Machine-learning estimates, not calculations

* monoclinic ZrO2, Ba-on-Zr substitution and C occupying one O site on neighbouring sites: estimated HSE06 binding energy (Fermi level at mid-gap) 3.34 eV
* wurtzite AlN (P63mc), one Hf atom in place of a host Al atom immediately neighbouring the Nb-on-Al substitution: surrogate HSE06 (remark: shallow levels aren't counted) transition level above valence band (-1/-2) 5.49 eV
* AlAs, S on the As site paired with a As vacancy [0], zinc-blende: ML-estimated HSE06 migration energy 2.57 eV
* WS2, Ta atom at an interstitial site, q = -1, bulk 2H: estimated r2SCAN migration barrier 1.56 eV
* fluorite CaF2, complex of substitutional Ge on the Ca sublattice and an O_i interstitial: estimated HSE06 (remark: shallow levels aren't counted) E(+1/0) − E_VBM 3.05 eV
* monoclinic HfO2 (P21/c), nearest-neighbor pair of an extra, interstitial Li atom and substitutional Cu on the Hf sublattice: estimated HSE06 binding energy for all-neutral constituents 5.7 eV
* β-Ga2O3, interstitial O beside As at an O site: ML-estimated HSE06 binding energy of the +5 complex 2.11 eV
* molybdenite (MoS2) (P63/mmc), Si substituting for Mo paired with the Ti-on-Mo substitution at nearest-neighbour distance: surrogate HSE06 binding energy (positive if they attract) (Si_Mo(-1) + Ti_Mo(-1) → Si_Mo–Ti_Mo(-2)) 0.08 eV
* diamond (C), defect pair of vanadium on a lattice site and Be on a lattice site: ML-predicted HSE06 (remark: shallow levels aren't counted) ε(-1/0) − Ev 2.16 eV
* MgO (Fm-3m), F substituting for O with substitutional As on the Mg site as its nearest neighbour: ML-HSE06 binding energy (Fermi level at the valence band's top) -1.24 eV
* SnO2, Hf_i^+3, rutile: surrogate HSE06 rate-limiting migration barrier 1.48 eV
* α-Al2O3, Zr on Al's site next to interstitial Cr: ML-HSE06 binding energy for Zr_Al(+1) + Cr_i(+2) → Zr_Al–Cr_i(+3) -0.65 eV
* zinc-blende GaP, substitutional Si on the Ga sublattice paired with interstitial Cu: surrogate HSE06 binding energy (positive if they attract) (Si_Ga(+1) + Cu_i(-1) → Si_Ga–Cu_i(0)) 0.85 eV
* Si2N2O (Cmc21), Nb on the Si sublattice next to an extra Li atom between lattice sites: estimated HSE06 (remark: shallow levels aren't counted) E_C − ε(0/-2) 0.8 eV
* cubic In2O3, Be on the In sublattice and the Zn_In substitutional defect side by side: estimated HSE06 (remark: shallow levels aren't counted) thermodynamic +1/0 level above the valence band 0.89 eV
* rutile TiO2 (P42/mnm), 1NN complex of a vacant Ti site with Ge occupying one Ti site: ML-HSE06 (remark: shallow levels aren't counted) 0/-4 charge-state transition energy above the VBM 1.09 eV
* rutile GeO2 (P42/mnm), complex of N replacing an O atom and P on the Ge site: ML-predicted HSE06 binding energy associated with N_O(-1) + P_Ge(+1) → N_O–P_Ge(0) 0.91 eV
* SiC (P63mc), N migration by the vacancy mechanism, 4H, on Si's site, paired with a vacancy of Si, charge +3: ML-estimated r2SCAN hopping barrier for long-range diffusion 5.92 eV
* bulk 2H-WSe2, Ti-on-W substitution and substitutional Mo on the W site on neighbouring sites: surrogate HSE06 complex binding energy, Mo_W(0) + Ti_W(0) → Mo_W–Ti_W(0) -0.09 eV
* LaAlO3 (R-3c), mobile interstitial Ge in the 0 charge state, rhombohedral: ML-r2SCAN long-range migration barrier 0.98 eV
* rhombohedral LiTaO3, As on O moving with a neighbouring V_O in charge state -1: ML-estimated r2SCAN migration barrier 3.61 eV
* β-Si3N4, C on N's site next to interstitial Fe: ML-HSE06 binding energy (positive if they attract) (between neutral defects) 2.49 eV
* tetragonal SrTiO3, complex of Ag substituting for Ti and the O monovacancy at nearest-neighbour separation: ML-HSE06 (remark: shallow levels aren't counted) transition level for +1/0 relative to the VBM 1.23 eV
* wurtzite ZnO, substitutional N on the O site with substitutional Sc on the Zn site as its nearest neighbour: ML-HSE06 (remark: shallow levels aren't counted) energy of the +1/0 transition below the conduction band bottom 1.83 eV